# ML estimates for known or invented materials (not simulated directly)

Calculations on Cu2In2CdBaTeSe5 (P21/c) with ML-r²SCAN yield a refractive index of 2.9.
Calculations on Sr5As3H (P63/mcm) with ML-r2SCAN and r2SCAN+rVV10 yield a refractive index of 2.8.
Calculations on CdAt2 (R-3m) with ML-HSE06 yield a refractive index of 2.4.
With ML-HSE06, we obtain for melilite-type barium magnesium disilicate a refractive index of 1.66.